Machine-learning estimates, not calculations

surrogate DFT-r2SCAN gives vacancy-mediated Li diffusion on the Al sublattice in corundum Al₂O₃ (charge state -5) a migration barrier of 2.17 eV.
ML-estimated DFT-HSE06 predicts that a K–Be defect pair (K_{Hf}–Beᵢ) in orthorhombic HfO₂ (Pca2₁) has a binding energy for K_{Hf}′′′ + Beᵢ′′ -> (K_{Hf}-Beᵢ)′′′′′ (positive = bound) of -0.21 eV.
ML-estimated DFT-HSE06 gives S on P's site next to interstitial Fe in zinc-blende GaP (F-43m) a binding energy for S_{P}• + Feᵢ• -> (S_{P}-Feᵢ)•• (positive = bound) of -0.49 eV.
surrogate DFT-HSE06 gives a Si–Te defect pair (Si_{C}–Te_{Si}) in 4H-SiC (P6₃mc) (remark: shallow levels aren't counted) a transition level ε(2+/+) measured from the VBM of 2.15 eV.
ML-DFT-HSE06 gives a P–N defect pair (P_{N}–Nᵢ) in wurtzite AlN (remark: shallow levels aren't counted) a transition level ε(+/0) measured from the VBM of 2.42 eV.
ML-predicted DFT-HSE06 gives a vacancy of As next to interstitial O in CuAu-I ordered InGaAs2 (P-4m2) (an ordered alloy) a binding energy for n-type limit, E_F = E_c (positive = bound) of 1.26 eV.
surrogate DFT-HSE06 predicts that an As–Zn defect pair (As_{Hf}–Zn_{Hf}) in monoclinic ordered Hf₀.₅Zr₀.₅O₂ (Pc) (an ordered alloy) has a binding energy for neutral pair from neutral constituents (positive = bound) of 3.33 eV.
ML-estimated DFT-HSE06 gives a C–Cl defect pair (C_{Zr}–Cl_{O}) in monoclinic ZrO₂ (P2₁/c) (remark: shallow levels aren't counted) a transition level ε(3-/4-) measured from the VBM of 5.09 eV.
surrogate DFT-HSE06 predicts that As on N's site next to Zr on Si's site in beta-Si3N4 (P63/m) has a binding energy for As_{N}•• + Zr_{Si}× -> (As_{N}-Zr_{Si})•• (positive = bound) of 0.94 eV.
ML-DFT-HSE06 predicts that a B–H defect pair (B_{C}–Hᵢ) in diamond (C) has a binding energy for n-type limit, E_F = E_c (positive = bound) of -1.33 eV.
ML-estimated DFT-HSE06 predicts that interstitial Cl diffusion in bulk 2H-MoS₂ (charge state -1) has a migration barrier of 0.96 eV.
ML-DFT-HSE06 gives interstitial Ru diffusion in zinc-blende AlAs (charge state 0) a migration barrier of 1.13 eV.
ML-DFT-HSE06 predicts that N on O's site next to interstitial Na in bixbyite In2O3 (Ia-3) (remark: shallow levels aren't counted) has a transition level ε(+/0) measured from the VBM of 1.44 eV.
ML-estimated DFT-HSE06 gives the complex formed by Se at a substitutional site and a vanadium interstitial in diamond cubic Si (Fd3̄m) a binding energy for n-type limit, E_F = E_c (positive = bound) of 1.23 eV.
surrogate DFT-HSE06 predicts that a Re–Y defect pair (Re_{Ga}–Y_{In}) in monoclinic InGaZnO₄ (P2/m) (an ordered alloy) has a binding energy for p-type limit, E_F = E_v (positive = bound) of -0.03 eV.
ML-predicted DFT-HSE06 predicts that vacancy-mediated Ti diffusion on the Zn sublattice in zinc-blende ZnTe (charge state 0) has a migration barrier of 1.44 eV.